Estimated by a model fitted to DFT

According to estimated r2SCAN+rVV10, antifluorite Ir₂P (111)/CsCl-type TbMg (100) has an ideal work of separation (W_sep) of 3.93 J/m^2.